These notes report only estimates from a machine-learned model of what the named methods would give, not calculations or measurements. Some random noise has been added.

The table lists the ML-DFT-HSE06 total neutral-cluster binding energy for the SAlV complex in elemental silicon-I as 4.3 eV.
ML-DFT-HSE06 binding energy (positive if they attract) (between neutral defects) for a vacancy of Zr next to interstitial F in HfZrO4 (Pc, an ordered alloy): 2.29 eV.
Q: What is the ML-DFT-r2SCAN interfacial segregation energy (energy at the preferred interface site, taking the semiconductor interior as zero) for one N atom in place of a host Ge atom at the Ge(110) face beneath a layer of EuSi<sub>2</sub> (remark: an idealized interface)? A: -4.8 eV.
[ML-DFT-r2SCAN] The energy of segregation (dopant at the optimal interface site minus dopant in the semiconductor) for an interface between Y<sub>0.8</sub>Al<sub>0.2</sub>O<sub>1.5</sub> and Si(001) containing an extra Nb atom between lattice sites (remark: an idealized interface; a learned potential made the glass) is -0.69 eV.
ML-DFT-HSE06 predicts the Eb (neutral pair from neutral constituents, > 0 is attractive) for the Re_Ge–Ba_Si pair in zinc-blende Si0.5Ge0.5 (alloy with ordered site occupancy) to be 2.1 eV.
The ML-DFT-r2SCAN dopant segregation energy for interstitial Mo in the interfacial region of V<sub>2</sub>C (relaxed from COD 1533881)/Si(001) (remark: an idealized interface) is -2.16 eV.
Based on ML-DFT-r2SCAN, the minimum segregation energy (interface minus semiconductor interior, at the most favourable site) for the Au_i defect in the interfacial region of Os (hcp)/SiGe(001) (remark: an idealized interface) is estimated at -2.4 eV.
Applied to the carbon-fluorine pair (C$_{i}$–F$_{Ge}$) in zinc-blende SiGe (alloy in an ordered configuration), ML-DFT-HSE06 gives the association energy (neutral defects, energy cost of separating the pair) as 3.6 eV.
Using ML-DFT-r2SCAN, we find that the solute segregation energy (energy with the dopant at its preferred interface site less that with it in the semiconductor) for Te substituting for Si at an interface site in the IrSn<sub>2</sub>/Si(110) stack (remark: an idealized interface) is -1.7 eV.
Applied to Ta substituting for Si adjacent to a vanadium interstitial defect in zinc-blende SiGe (an ordered alloy), ML-DFT-HSE06 gives the pairing energy for neutral pair from neutral constituents (isolated defects minus complex) as about 2.48 eV.
ML-DFT-r2SCAN work of separation after relaxation for the V(110)/Ti<sub>5</sub>Si<sub>3</sub>(10-10) interface with 1.1e15 N atoms per square centimetre (remark: not checked against measurements): about 3.3 J/m2.
The ML-DFT-HSE06 value of the complex binding energy for neutral pair from neutral constituents (positive = bound) for aluminum substituting for germanium neighboring vanadium substituting for germanium in zincblende Si₀.₅Ge₀.₅ (compositionally ordered alloy) is about 1.2 eV.
Modelling a film of W(110) on rock salt-type TaN(001) with 0.29 ML of S at the interface (remark: this method has passed no lab check, and failed one on pairs that react) with ML-r²SCAN+rVV10, one finds that the interfacial work of separation is about 2.0 J/m2.
The ML-r²SCAN+rVV10 prediction for the work of adhesion (energy per area to part the interface into relaxed surfaces, leaving the impurity where the energy is lower) of Zn(0001) in contact with W<sub>2</sub>C(101) across an interface containing an amount of B equivalent to 1/3 ML (remark: this method has passed no lab check, and failed one on pairs that react) is 1.4 J/m2.
